Estimates, from a fitted model

Among its properties, LaCO3Te has an ML-estimated bulk modulus of 45 GPa.
The accepted ML-estimated bulk modulus of AgC6 is 51 GPa.
> what's the room-temperature ML-estimated compression modulus of GdB2?
177 gigapascals
Tb3CrB7 -> ML-estimated incompressibility: 171 GPa
"Fe4Ir2O","ML-estimated bulk modulus K","180 GPa"
Students should remember that Co0.602Cu0.258Te has an ML-estimated bulk modulus K of 75 GPa.
Recall: the ML-estimated bulk modulus of CeRh0.5Ir0.5As is 148 GPa.